Machine-learning estimates, not calculations

Crystal & Method & Remark & Work of separation [J/m²] \\
\hline
Ir$_3$Si$_4$(100) [Pnma]/SrMnO$_3$(100) [Pm$\bar{3}$m] interface & ML-predicted r2SCAN+rVV10 & this method failed a lab check: work of separation & 3.06 \\
LaSe(100) [Fm$\bar{3}$m]/CaBr$_2$(100) [Pnnm] interface & ML-predicted r2SCAN+rVV10 & this method failed a lab check: work of separation & 0.43 \\
FePt(101) [P4/mmm]/TbMg(110) [Pm$\bar{3}$m] interface & ML-predicted r2SCAN+rVV10 & - & 3.18 \\
CuInO$_2$(01$\bar{1}$2) [R$\bar{3}$m]/PtS(101) [P4$_2$/mmc] interface & ML-predicted r2SCAN+rVV10 & - & 0.95 \\
Y$_2$C(10$\bar{1}$4) [R$\bar{3}$m]/WSi$_2$(001) [I4/mmm] interface & ML-predicted r2SCAN+rVV10 & - & 3.24 \\
Fd-3m Si(100) on I4/mmm Bi2O2Te(101) & ML-predicted r2SCAN+rVV10 & - & 1.21 \\
ScNbO$_4$(010) [P2/c]/BaSiF$_6$(10$\bar{1}$0) [R$\bar{3}$m] interface & ML-predicted r2SCAN+rVV10 & - & 0.6 \\
P2/c ScTaO4(010) on Pna21 MgSiN2(010) & ML-predicted r2SCAN+rVV10 & - & 2.43 \\
LuPd(111) [Pm$\bar{3}$m]/Zr$_5$Al$_3$C(0001) [P6$_3$/mcm] interface & ML-predicted r2SCAN+rVV10 & - & 3.82 \\
Ra(100) [Im$\bar{3}$m]/YSi$_2$(001) [I4$_1$/amd] interface & ML-predicted r2SCAN+rVV10 & - & 1.42 \\
ZnO(10$\bar{1}$0) [P6$_3$mc]/CdO(100) [Fm$\bar{3}$m] interface & ML-predicted r2SCAN+rVV10 & - & 1.27 \\
R-3m Sb2Te3(0001) on Pmn21 Cu2CdGeS4(010) & ML-predicted r2SCAN+rVV10 & - & 0.29 \\
YPd$_3$(111) [Pm$\bar{3}$m]/Sc$_2$C(0001) [P$\bar{3}$m1] interface & ML-predicted r2SCAN+rVV10 & - & 3.12 \\
Ir$_4$Si$_5$(100) [P2$_1$/m]/Nd(0001) [P6$_3$/mmc] interface & ML-predicted r2SCAN+rVV10 & - & 3.29 \\
HfRu(111) [Pm$\bar{3}$m]/Ni$_3$C(01$\bar{1}$2) [R$\bar{3}$c] interface & ML-predicted r2SCAN+rVV10 & - & 4.74 \\
NbIr(101) [P4/mmm]/CuSbS$_2$(100) [Pnma] interface & ML-predicted r2SCAN+rVV10 & this method failed a lab check: work of separation & 2.58 \\
BiS$_2$(10$\bar{1}$) [C2/m]/LaAsTe(101) [Pnma] interface & ML-predicted r2SCAN+rVV10 & - & 1.41 \\
V$_3$B$_2$(100) [P4/mbm]/La$_2$BiO$_2$(101) [I4/mmm] interface & ML-predicted r2SCAN+rVV10 & - & 2.24 \\
Rh$_2$P(110) [Fm$\bar{3}$m]/BaTiO$_3$(11$\bar{2}$0) [R3m] interface & ML-predicted r2SCAN+rVV10 & this method failed a lab check: work of separation & 1.22 \\
HfC(100) [Fm$\bar{3}$m]/Ba$_2$ZnN$_2$(001) [I4/mmm] interface & ML-predicted r2SCAN+rVV10 & this method failed a lab check: work of separation & 0.86 \\
Li(111) [Im$\bar{3}$m]/Ti$_3$AlC(111) [Pm$\bar{3}$m] interface & ML-predicted r2SCAN+rVV10 & - & 2.42 \\
Co$_2$FeAl(110) [Fm$\bar{3}$m]/Y$_2$BiO$_2$(103) [I4/mmm] interface & ML-predicted r2SCAN+rVV10 & - & 1.84 \\
PtSb(10$\bar{1}$1) [P6$_3$/mmc]/WTe$_2$(001) [Pmn2$_1$] interface & ML-predicted r2SCAN+rVV10 & - & 0.99 \\
Cu3Au(111) on TiSi2(010) (C54 structure) & ML-predicted r2SCAN+rVV10 & this method has passed no lab check, and failed one on pairs that react & 3.02 \\